# Estimates from a network trained on simulations for known or invented materials

With ML-r²SCAN+rVV10 with HSE06 band edges, we obtain for a film of BaTe(100) [Fm-3m] on Ca4P2O(001) [I4/mmm], coincidence cell 2 a hole barrier from BaTe into Ca4P2O of -0.35 eV.